# Neural-network predictions for materials that may not exist (not first-principles results)

formula	symmetry	functional	ε$_2$^inter(0.75 eV)
SrCa2LaIn4	R-3m	ML-r2SCAN	22.3
zirconium gallium phosphide Zr$_2$GaP	No. 11	ML-r2SCAN	42.0
BaAg$_2$GeSi	No. 107	ML-r2SCAN	15.1
Ni-In-Ir compound Ni$_2$InIr	No. 14	ML-r2SCAN	65
Lu$_3$GaFe$_4$CuW	No. 216	ML-r2SCAN	49.2
Pd-Cu-Al compound Pd$_2$Cu$_5$Al	No. 139	ML-r2SCAN	46.0
Ba-Ac-Sc-Ir compound Ba$_2$AcSc$_3$Ir$_3$	No. 218	ML-r2SCAN+rVV10	31.3
Sr-Au-Al compound SrAu$_2$Al$_2$	No. 139	ML-r2SCAN	33.0